# ML estimates

| formula | space group | system | method | formation energy E_f [eV] |
|---|---|---|---|---|
| orthorhombic sodium beryllium telluride (Na2BeTe2) | Ibam | neutral Te vacancy defect, Te-rich chemical potentials | ML-r²SCAN+rVV10 | 3.71 |